ML-DFT-r2SCAN gives the dilute limit of Al doping in Ag (elemental silver) [Fm3̄m] a solution enthalpy referenced to the pure solute element of -0.2 eV.
ML-DFT-r2SCAN predicts that the dilute limit of Ir doping in body-centered cubic molybdenum has a solution enthalpy referenced to the pure solute element of 0.3 eV.